# Values estimated by a neural network for real and hypothetical materials (not calculations)

We ran ML-r²SCAN on Cu6AuGe2 [C2/m] and found that its R(450 nm) is 59 %.
We ran ML-r²SCAN on Dy4Mn7Ge6 [#229] and found that its R(450 nm) is 45 %.
When Hf2Sc2Rh3 [Cm] is calculated with ML-r²SCAN, the R(450 nm) is 43 %.
We ran ML-r²SCAN on Sr5Ga4 [#12] and found that its R(450 nm) is 45 %.
When MgSc3Ti8Rh12 [#38] is calculated with ML-r²SCAN, the R(450 nm) is 47 %.
When Y6Pd2Si [#189] is calculated with ML-r²SCAN, the R(450 nm) is 42 %.
When CuZn3O3 [#65] is calculated with ML-r²SCAN, the R(450 nm) is 16 %.
When Sc4OS [#12] is calculated with ML-r²SCAN, the R(450 nm) is 42 %.
We ran ML-r²SCAN on Ca3HfZr2As6 [#12] and found that its R(450 nm) is 30 %.
When Zr4BiSbP2 [#187] is calculated with ML-r²SCAN, the R(450 nm) is 47 %.
When TbCo3Ga2 [#83] is calculated with ML-r²SCAN, the R(450 nm) is 49 %.
When CsEuF3 [#221] is calculated with ML-r²SCAN, the R(450 nm) is 6 %.
When Y4Zn2VAl [R-3m] is calculated with ML-r²SCAN, the R(450 nm) is 51 %.
We ran ML-r²SCAN on BaPt2P2 [#139] and found that its R(450 nm) is 34 %.
When TaTiNiGa [#216] is calculated with ML-r²SCAN, the R(450 nm) is 51 %.
When Ba2YbGa2Si2 [#71] is calculated with ML-r²SCAN, the R(450 nm) is 44 %.
When MnZn2Ga [#139] is calculated with ML-r²SCAN, the R(450 nm) is 57 %.
When HfNbNi2 [#225] is calculated with ML-r²SCAN, the R(450 nm) is 47 %.
We ran ML-r²SCAN on Ta2Nb6Al4Ni27Ge9 [#8] and found that its R(450 nm) is 54 %.
When Ca24Ti12Te9As9C13 [P4/nmm] is calculated with ML-r2SCAN+rVV10, the R(450 nm) is 37 %.
We ran ML-r²SCAN on YCoSi3 [#107] and found that its R(450 nm) is 54 %.
When V6Sb2N [#225] is calculated with ML-r²SCAN, the R(450 nm) is 51 %.
When Ca3Mn2As3 [#63] is calculated with ML-r²SCAN, the R(450 nm) is 39 %.
When ScCd3 [#185] is calculated with ML-r²SCAN, the R(450 nm) is 49 %.
When Nd5Ge3C [#193] is calculated with ML-r²SCAN, the R(450 nm) is 43 %.
When Y6Sc12Fe10Ni5 [P63/mmc] is calculated with ML-r²SCAN, the R(450 nm) is 52 %.
When Zn2MoGa [Amm2] is calculated with ML-r²SCAN, the R(450 nm) is 44 %.
When LaMgZn [#189] is calculated with ML-r²SCAN, the R(450 nm) is 64 %.
When BaCu2Al2 [#15] is calculated with ML-r²SCAN, the R(450 nm) is 50 %.
When Mg5Al4 [#12] is calculated with ML-r²SCAN, the R(450 nm) is 86 %.
We ran ML-r²SCAN on BaHfAg2Sn [Imm2] and found that its R(450 nm) is 47 %.
When Ti7Co2Rh14W [#164] is calculated with ML-r²SCAN, the R(450 nm) is 59 %.